Predictions of a model fitted to DFT for real and hypothetical materials (not calculations):

ML-r2SCAN+U run on CoF2 [P-31m, trigonal] finished: vibrational free energy F_vib at T = 600 K = -82 meV per atom
ML-r2SCAN run on La3Si6N11 [P-42m] finished: hole effective mass in the ab plane = 2.45 m_e
ML-r2SCAN shifted to the HSE06 gap run on AgBiS2 [R-3m, rhombohedral] finished: refractive index at 589 nm (E ⊥ c) = 4.90
ML-r2SCAN run on ScIr4Zn3 [P4/mmm] finished: intensity reflection coefficient at 550 nm = 46.3 %
ML-r2SCAN run on CuWO4 [P21/c, monoclinic] finished: energy of the next same-spin conduction band above the lowest conduction band = 0.08 eV
ML-r2SCAN run on Y6Cu2Si2Sn16PoS45 [P-1, triclinic] finished: optical refractive index = 2.79
ML-r2SCAN run on LiLuO2 [R-3m, rhombohedral] finished: specific heat at constant volume at 298 K = 0.386 kJ/(kg K)
ML-r2SCAN shifted to the HSE06 gap run on Rb4Al2P2H11 [P-4m2, tetragonal] finished: estimated optical absorption onset relative to Eg = 0.351 eV
ML-r2SCAN run on Mg2Rh3Sb2 [C2/m, monoclinic] finished: lowest plasmon frequency = 17.1 eV
ML-r2SCAN run on Mn12Ga14Re3Ge8 [P-4m2, tetragonal] finished: universal anisotropy index A^U = 0.220
ML-r2SCAN run on Sr2Ir4Ge3Sb [P-4m2] finished: ρλ along the worst axis = 59 ×10⁻¹⁶ Ω m²
ML-r2SCAN+rVV10 run on Zn2GeS2Cl4 [P-4m2, tetragonal] finished: mean atomic volume = 23.9 Å³/atom